Machine-learning estimates, not calculations

ML-estimated r2SCAN+rVV10 predicts that R-3 MgTiO₃ (0001) with a Pm-3m LaB₆ (111) overlayer (remark: this method failed a lab check: work of separation) has an ideal work of separation of 0.85 J/m². ML-estimated r2SCAN+rVV10 gives P4₂/mnm ZnF₂ (101) with a P-3m1 HfS₂ (0001) overlayer an ideal work of separation of 0.25 J/m². ML-estimated r2SCAN+rVV10 gives P4/nmm TmOI (001) with a F-43m SiGe (110) overlayer an ideal work of separation of 0.3 J/m². ML-estimated r2SCAN+rVV10 gives I4/m Ba₂CaWO₆ (110) with an I-42m Cu₂CdGeTe₄ (001) overlayer an ideal work of separation of 1.01 J/m². ML-estimated r2SCAN+rVV10 gives C2/m Nb2Se(001) on R-3m RbNdS2(0001) (remark: this method failed a lab check: work of separation) an ideal work of separation of 0.27 J/m². ML-estimated r2SCAN+rVV10 gives a Zn (0001)/BaO-terminated BaZrO₃ (001) stack (remark: this method failed a lab check: a work of adhesion's change between two substrates) an ideal work of separation of 0.79 J/m². ML-estimated r2SCAN+rVV10 gives I4₁/amd ThCl₄ (001) with an Im-3m Fe (110) overlayer (remark: this method failed a lab check: work of separation) an ideal work of separation of 0.79 J/m². ML-estimated r2SCAN+rVV10 gives Cmcm ZrSi₂ (021) with a Fm-3m Pt (110) overlayer an ideal work of separation of 4.78 J/m². ML-estimated r2SCAN+rVV10 gives P4/mmm CoPt(001) on P-4m2 Ga2AsP(100) [zincblende (110)] (remark: this method failed a lab check: work of separation) an ideal work of separation of 3.17 J/m². ML-estimated r2SCAN+rVV10 predicts that Pm-3m ZrIr3(100) on Fm-3m LuS(100) has an ideal work of separation of 3.62 J/m². ML-estimated r2SCAN+rVV10 predicts that Pm-3m HfRu (100) with a R32 Ni₃Se₂ (10-11) overlayer has an ideal work of separation of 3.23 J/m². ML-estimated r2SCAN+rVV10 gives P6₃mc ZnO (11-20) with a P4₂/nmc ZrO₂ (100) overlayer an ideal work of separation of 1.57 J/m².